trigonal Na$_{2}$Ni$_{9}$In$_{7}$ (#164); ML-r²SCAN+rVV10; D(E$_{F}$): 0.506 per eV per atom
orthorhombic Sn$_{3}$ZrN$_{2}$ (#38); ML-r2SCAN; D(E$_{F}$): 0.229 per eV per atom
orthorhombic Cu$_{2}$BSe$_{3}$ (#36); ML-r2SCAN; D(E$_{F}$): 0.600 per eV per atom
cubic Co$_{7}$Pt (#225); ML-r2SCAN; D(E$_{F}$): 0.76 per eV per atom
rhombohedral Ti$_{3}$V$_{3}$Ru$_{2}$ (#155); ML-r2SCAN; D(E$_{F}$): 0.84 per eV per atom
Sc6SbP2S3 (C2/m); ML-r2SCAN; D(E$_{F}$): 0.369 per eV per atom
hexagonal VAl$_{12}$ (#176); ML-r2SCAN; D(E$_{F}$): 0.434 per eV per atom
orthorhombic Ti$_{6}$Ge$_{8}$AsS (#44); ML-r2SCAN; D(E$_{F}$): 0.289 per eV per atom